formula; symmetry; case; method; ionization energy [eV]
Sn2La2NiTe2O12; R-3; (0001) surface, from the bulk band edges; ML-r²SCAN+U; 5.17
Rb2MgSi3Se3S4; P1; (10-1) surface, from the bulk band edges; ML-r²SCAN+rVV10; 5.02
LiCd2GaS4; I-42m; (001) surface, from the bulk band edges; ML-hybrid DFT (HSE06); 6.19
BiCuSe₂(001) surface; Pnma; from the bulk band edges; ML-r²SCAN+rVV10; 5.25
Al₄GeO₈(110) surface; C2/m; from the bulk band edges; ML-hybrid DFT (HSE06); 8.23
BaGa₂Sn₃Sb₂O₁₂(012) surface; P1; from the bulk band edges; ML-hybrid DFT (HSE06); 5.68
KNiF3; R-3m; (10-11) surface, from the bulk band edges; ML-hybrid DFT (HSE06); 7.19
Bi₂O₂(TeO₄); C2/c; (001) surface plane, from the bulk band edges; ML-DFT (r2SCAN); 6.20
ZnFeGaO₄(001) surface; Cmcm; from the bulk band edges; ML-DFT (r2SCAN); 6.04
RbBaTaO₄(010) surface; Pnma; from the bulk band edges; ML-r²SCAN+rVV10; 5.56
zinc germanium diarsenide (ZnGeAs₂); I4̄2d; (101) surface plane, from the bulk band edges; ML-DFT (r2SCAN); 4.59
MnPd₂F₈(301̄) surface; C2/c; from the bulk band edges; ML-r²SCAN+U; 8.11
SrCaTiSn₂O₈(010) surface; P2/c; from the bulk band edges; ML-DFT (r2SCAN); 6.94
Ag2PbO2; P3; (10-11) surface, from the bulk band edges; ML-hybrid DFT (HSE06); 5.36
caesium chlorate (CsClO₃); R3m; (112̄0) surface plane, from the bulk band edges; ML-hybrid DFT (HSE06); 7.78
Na5AuO3; Ibam; (101) surface, from the bulk band edges; ML-hybrid DFT (HSE06); 3.32